Rough figures, taken from calculations and perturbed at random

wurtzite ZnO in P63mc, Li on Zn's site next to a vacancy of O
functional: approximate HSE06
remark: Li_Zn probably holds its hole too weakly here
complex binding energy for n-type limit, EF = Ec (positive means attraction): 0.26 eV

corundum (alumina), Ca on the Al site paired with Y on the Al site
functional: approximate HSE06
complex binding energy for (Ca_Al–Y_Al)[2+] formed from Ca_Al[+] + Y_Al[+] (positive means attraction): 0.66 eV

β-gallium oxide in C2/m, Fe on the Ga site paired with S on the O site
functional: approximate HSE06
complex binding energy for (Fe_Ga–S_O)[0] formed from Fe_Ga[0] + S_O[0] (positive means attraction): -0.34 eV